Values estimated by a neural network for possibly hypothetical materials (not simulated directly):

ML-r2SCAN meta-GGA run on Nb5CoW4 (space group P4/mmm) finished: absorptive part of the interband relative permittivity at 0.75 eV = 62
ML-r2SCAN meta-GGA run on Ir5Al (space group Cmmm) finished: absorptive part of the interband relative permittivity at 0.75 eV = 74
ML-r2SCAN meta-GGA run on Y3SnCu4Ca2 (space group P-4m2) finished: absorptive part of the interband relative permittivity at 0.75 eV = 45.7
ML-r2SCAN meta-GGA run on Mo2Ce2N5 (space group Pmm2) finished: absorptive part of the interband relative permittivity at 0.75 eV = 19.8
ML-r2SCAN meta-GGA run on CaRuAg5 (space group P4/mmm) finished: absorptive part of the interband relative permittivity at 0.75 eV = 45.5
ML-r2SCAN meta-GGA run on Zn5Mn6Ge (space group P2/m) finished: absorptive part of the interband relative permittivity at 0.75 eV = 43.7
ML-r2SCAN meta-GGA run on VB2Zn (space group P4/mmm) finished: absorptive part of the interband relative permittivity at 0.75 eV = 28.8
ML-r2SCAN meta-GGA run on Hf3Pd7 (space group C2/m) finished: absorptive part of the interband relative permittivity at 0.75 eV = 27.7